Surrogate-model predictions

Compound  Functional  Remark  Result
P63/mmc Dy(10-10) on C2/m Ga2O3(100)  ML-predicted r²SCAN+rVV10  this method failed a lab check: work of separation  ideal work of separation (W_sep) 2.1 J/m²
Hf3Te2(001) on TiC(100)  ML-predicted r²SCAN+rVV10  -  ideal work of separation (W_sep) 0.4 J/m²
Ag(001)/Sn-ended SrSnO3(010)  ML-predicted r²SCAN+rVV10  this method failed a lab check: a work of adhesion's change between two substrates  separation work 1.2 J/m²
P6/mmm TaB2(10-12) on P21/c Ba2Bi2O5(100)  ML-predicted r²SCAN+rVV10  this method failed a lab check: work of separation  ideal work of separation (W_sep) 1.9 J/m²
P6/mmm NbB2(10-11) on Pm-3m HfRu(100)  ML-predicted r²SCAN+rVV10  -  ideal work of separation (W_sep) 4.1 J/m²
CoPt(001) on RuO2(101)  ML-predicted r²SCAN+rVV10  -  ideal work of separation (W_sep) 3.4 J/m²
Pm-3m CoAl(110) on Pm-3m MgAu(111)  ML-predicted r²SCAN+rVV10  -  ideal work of separation (W_sep) 2.5 J/m²
ZrGe2(010) on GaAs(110)  ML-predicted r²SCAN+rVV10  this method failed a lab check: work of separation  ideal work of separation (W_sep) 1.7 J/m²